Properties predicted by machine learning for possibly hypothetical materials (not calculations):

ML-DFT (r2SCAN) predicts that neutral v_Se in Mn1 Rh2 Se4 (Fd-3m) (Se-rich chemical potentials) has a defect formation energy of 3.06 eV.
ML-DFT (r2SCAN) predicts that neutral v_Al in Al6 Rh7 Sc4 (Im-3m) (Al-rich chemical potentials) has a defect formation energy of 2.92 eV.
ML-r²SCAN+rVV10 gives a neutral Ba vacancy in Ba2OH4 (P21/c) (Ba-rich) a defect formation energy of 5.14 eV.
ML-DFT (r2SCAN) predicts that neutral v_Zn in Cu1 Ti1 Zn2 (Fm-3m) (Zn-rich chemical potentials) has a defect formation energy of 0.84 eV.
ML-r²SCAN+rVV10 gives neutral v_O in Cr1 Ge1 O1 S1 (Imm2) (O-rich chemical potentials) a defect formation energy of 3.79 eV.
ML-DFT (r2SCAN) predicts that neutral v_Al in Al1 Ba1 Ge1 (P-6m2) (Al-rich chemical potentials) has a defect formation energy of 0.60 eV.
ML-DFT (r2SCAN) gives neutral v_O in Al2 Ir2 O7 (Fd-3m) (O-rich chemical potentials) a defect formation energy of 2.84 eV.
ML-DFT (r2SCAN) predicts that a neutral Fe vacancy in Y2Fe2C3 (C2/m) (Fe-rich) has a defect formation energy of 2.13 eV.
ML-DFT (r2SCAN) predicts that neutral v_O in Cu2 In2 O5 (Pna21) (O-rich chemical potentials) has a defect formation energy of 3.03 eV.
ML-DFT (r2SCAN) predicts that neutral v_O in Al1 O12 Sr4 Ti3 (Im-3m) (O-rich chemical potentials) has a defect formation energy of -0.17 eV.
ML-DFT (r2SCAN) predicts that neutral v_Cu in Be2 Ca1 Cu2 Si1 (Cmmm) (Cu-rich chemical potentials) has a defect formation energy of 1.33 eV.
ML-hybrid DFT (HSE06) predicts that a neutral O vacancy in Ba2InSbO2 (Pnma) (O-rich) has a defect formation energy of 4.12 eV.
ML-DFT (r2SCAN) gives neutral v_Mg in Mg3 O4 Zn1 (P-43m) (Mg-rich chemical potentials) a defect formation energy of 9.08 eV.
ML-r²SCAN+U gives neutral v_O in Ba1 F2 Mn1 O3 Si1 (P63/m) (O-rich chemical potentials) a defect formation energy of 5.93 eV.
ML-r²SCAN+rVV10 gives a neutral Si vacancy in BiSiTe3 (P-31m) (Si-rich) a defect formation energy of 1.58 eV.
ML-DFT (r2SCAN) gives neutral v_Au in L21 PrAu2In (Au-rich chemical potentials) a defect formation energy of 0.74 eV.
ML-r²SCAN+rVV10 predicts that neutral v_B in B1 Ba1 S4 Sc1 (P21/m) (B-rich chemical potentials) has a defect formation energy of 3.21 eV.
ML-DFT (r2SCAN) predicts that neutral v_O in Co2 O6 Pa1 Rb2 (Cm) (O-rich chemical potentials) has a defect formation energy of 3.36 eV.
ML-DFT (r2SCAN) gives neutral v_Al in Al5 Ga2 (Ibam) (Al-rich chemical potentials) a defect formation energy of 0.27 eV.
ML-DFT (r2SCAN) gives neutral Va_Cd in Cd1 Cu1 O12 V3 Zr1 (R3c) (Cd-rich chemical potentials) a defect formation energy of 6.05 eV.
ML-DFT (r2SCAN) predicts that neutral v_Rh in Ga1 In3 Rh3 (R-3m) (Rh-rich chemical potentials) has a defect formation energy of 0.95 eV.
ML-DFT (r2SCAN) gives neutral v_Pd in Mn1 O6 Pd1 W1 (P-31c) (Pd-rich chemical potentials) a defect formation energy of 3.38 eV.
ML-DFT (r2SCAN) gives neutral v_Hg in Hg1 Tb1 (Pm-3m) (Hg-rich chemical potentials) a defect formation energy of 1.75 eV.
ML-r²SCAN+rVV10 gives a neutral S vacancy in SnSiS3 (P21/m) (S-rich) a defect formation energy of 2.14 eV.
ML-DFT (r2SCAN) predicts that neutral v_O in In1 O4 Sr1 (P2/c) (O-rich chemical potentials) has a defect formation energy of -0.25 eV.
ML-DFT (r2SCAN) predicts that neutral Va_V in Si1 Ta1 V1 (Fmmm) (V-rich chemical potentials) has a defect formation energy of 2.61 eV.
ML-DFT (r2SCAN) gives a neutral Pd vacancy in LaPd6Si3 (P63mc) (Pd-rich) a defect formation energy of 1.49 eV.
ML-DFT (r2SCAN) gives a neutral O vacancy in AgRa2YO4 (I-42m) (O-rich) a defect formation energy of 4.09 eV.
ML-DFT (r2SCAN) predicts that neutral v_Ru in Hf3 Ru4 Si12 (Cmce) (Ru-rich chemical potentials) has a defect formation energy of 3.17 eV.
ML-r²SCAN+U gives neutral v_B in B6 Co1 O12 Sr2 (R-3) (B-rich chemical potentials) a defect formation energy of 8.68 eV.
ML-DFT (r2SCAN) gives neutral v_Cd in Bi1 Cd1 Sb1 (P1) (Cd-rich chemical potentials) a defect formation energy of 0.49 eV.
ML-DFT (r2SCAN) gives neutral v_Fe in Au3 Fe9 Pd7 Re3 (Cm) (Fe-rich chemical potentials) a defect formation energy of 1.10 eV.